ML-RPBE gives Bi2K4O5 (001) (space group P-1, #2) an adsorption energy of H by RPBE of 0.5 eV. an ML model of the study of adsorption in HSE06+D4 (starting from r²SCAN's structures) predicts that Sn2Al2BeN4 (10-1) (space group P21/m, #11) has an adsorption energy of H by HSE06+D4 of -0.5 eV. ML-RPBE predicts that MnGe2S4 (0001) (space group R-3m, #166) has an adsorption energy of O by RPBE of 2.3 eV. ML-r²SCAN predicts that Bi3IrTi2 (0001) (space group P63/mmc, #194) has an adsorption energy of OH by r2SCAN of -1.2 eV. ML-RPBE gives Pd7H8 (311) (space group Fm-3m, #225) an adsorption energy of H by RPBE of -0.1 eV. ML-r²SCAN gives AlLiO2 (110) (space group I-42d, #122) an adsorption energy of O by r2SCAN of 2.1 eV. ML-BEEF-vdW, on RPBE's structures predicts that L12 Pd3V (111) has an adsorption energy of O by BEEF-vdW of -1.0 eV. ML-RPBE predicts that Cu15Te8 (11-20) (space group P3m1, #156) has an adsorption energy of O by RPBE of 1.2 eV. ML-RPBE gives Pt7Ge (111) (space group Fm-3m, #225) an adsorption energy of OH by RPBE of 0.6 eV. ML-RPBE gives the (110) surface of GaAl2As3 (space group Cmc21) an adsorption energy of OH by RPBE of 0.0 eV. ML-RPBE predicts that In2Ni2Tm (103) (space group I4/mmm, #139) has an adsorption energy of H by RPBE of -0.3 eV. ML-RPBE gives Bi10Nb3Ta3As2 (100) (space group Pn-3, #201) an adsorption energy of H by RPBE of -0.2 eV. ML-RPBE predicts that Ni3PrO4 (110) (space group Pm-3n, #223) has an adsorption energy of H by RPBE of -0.8 eV. ML-BEEF-vdW, on RPBE's structures predicts that NbTl2LiS4 (001) (space group Fddd, #70) has an adsorption energy of H by BEEF-vdW of 1.2 eV. ML-RPBE predicts that ZnCdS2 (102) (space group I-42d, #122) has an adsorption energy of N by RPBE of 2.6 eV. ML-r²SCAN predicts that RhY2Sb (100) (space group Pnma, #62) has an adsorption energy of H by r2SCAN of -0.9 eV. ML-r²SCAN predicts that NiSe (10-11) (space group P63/mmc, #194) has an adsorption energy of H by r2SCAN of 0.1 eV. ML-r²SCAN gives ZrO2Cu (001) (space group Pmmn, #59) an adsorption energy of NH3 by r2SCAN of -1.0 eV. ML-RPBE gives ScGe2 (110) (space group I4/mmm, #139) an adsorption energy of O by RPBE of -0.9 eV. ML-r²SCAN gives Ir5Fe (131) (space group Cmmm, #65) an adsorption energy of S by r2SCAN of -2.3 eV. ML-RPBE predicts that CSb3 (11-2) (space group C2/m, #12) has an adsorption energy of H by RPBE of 0.3 eV. an ML model of the study of adsorption in HSE06+D4 (starting from r²SCAN's structures) gives the (100) surface of HoPd2Si (space group C2/m) an adsorption energy of H by HSE06+D4 of -0.7 eV. ML-r²SCAN gives the (11-20) surface of Mg4GeBi3 (space group P63/mmc) an adsorption energy of O by r2SCAN of -1.1 eV. ML-RPBE gives the (30-1) surface of V5C2 (space group C2/c) an adsorption energy of C by RPBE of 0.4 eV. an ML model of the study of adsorption in HSE06+D4 (starting from r²SCAN's structures) predicts that the (102) surface of Rh2NiAs (space group Pmc21) has an adsorption energy of O by HSE06+D4 of 0.5 eV. ML-r²SCAN predicts that Mn6MgAs4 (11-20) (space group P-6m2, #187) has an adsorption energy of H by r2SCAN of -0.5 eV. an ML model of the study of adsorption in HSE06+D4 (starting from r²SCAN's structures) predicts that the (30-31) surface of CsYAu4 (space group P6/mmm) has an adsorption energy of H by HSE06+D4 of -0.1 eV. ML-RPBE predicts that the (210) surface of LaCuGe (space group Pnma) has an adsorption energy of H by RPBE of -0.5 eV. ML-RPBE gives CoCrSiGe (110) (space group F-43m, #216) an adsorption energy of C by RPBE of 2.4 eV. ML-BEEF-vdW, on RPBE's structures predicts that Sr12As2PI15 (112) (space group P-4, #81) has an adsorption energy of O by BEEF-vdW of -0.3 eV. an ML model of the study of adsorption in HSE06+D4 (starting from r²SCAN+rVV10's structures) gives the (001) surface of Ir5InAl4 (space group Pmma) an adsorption energy of C by HSE06+D4 of 3.6 eV. an ML model of the study of adsorption in HSE06+D4 (starting from r²SCAN+rVV10's structures) predicts that Mo2Sn3In6Zn3N16 (-113) (space group P-1, #2) has an adsorption energy of S by HSE06+D4 of -0.9 eV.